BaGa2O4 (barium gallate) (space group Ama2, orthorhombic) was studied in ML-r2SCAN, where its low-frequency dielectric constant equals 12.0. BL FeSc2Se4 was studied in ML-r2SCAN+rVV10 (remark: this method failed a lab check), where its work of separation equals 0.313 J m⁻². Within ML-r2SCAN, amorphous SiO2/HfO2 with an oxide layer of 75% Te and 25% Dy (remark: a learned potential made the glass; this method failed a lab check; the HfO2 is largely crystalline) is found to have a Vth change of -0.692 V. hexagonal ZnS(0001)A [4H polytype] grown on Ge(100) was studied in ML-r2SCAN+rVV10 with HSE06 band edges, where its valence band offset of the film with respect to the substrate equals -1.85 eV. Within ML-r2SCAN+rVV10, Ba(110) on a zircon-structured YVO4(110) substrate (remark: this method failed a lab check) is found to have a work of separation of 1.27 J m⁻². Zr(TeO3)2 (space group Pa-3) was studied in ML-r2SCAN+rVV10, where its electron band mass equals 1.34 m_0. Within an ML model of a dielectric-dependent hybrid+SOC, a β-Al0.75In0.25GaO3/β-(Al0.75Ga0.25)2O3 heterostructure, (−201) orientation, at the in-plane lattice constant of β-Al1.5In0.5O3 (remark: this method failed a lab check) is found to have a valence band offset of the first layer with respect to the second layer of 0.43 eV. TaAu (space group P4/mmm, tetragonal) was studied in ML-r2SCAN, where its bulk elastic modulus equals 211 GPa. Within ML-r2SCAN, the Ta_Hf + Hf_Ta antisite pair in Hf4Ta5 (space group I4/mmm, tetragonal) (charge: 0) is found to have a formation energy of a pair of neighbouring anti-site defects of -0.03 eV. In0.3125Al0.0625Ga0.625As/In0.125Ga0.875P on GaAs(001) was studied in ML-HSE06+SOC (remark: this method failed a lab check), where its valence band offset of the first layer with respect to the second layer equals 0.42 eV. Within ML-r2SCAN, Zr2Ti5Ru13 (space group P4/mmm, tetragonal) is found to have a ΔEf of -0.48 eV atom⁻¹. Within ML-HSE06+SOC, an InGaSb (25% In)/InGaSb (75% In) heterostructure, (001) orientation, at the in-plane lattice constant of AlSb (remark: this method failed a lab check) is found to have a valence band offset of the first layer with respect to the second layer of -0.16 eV.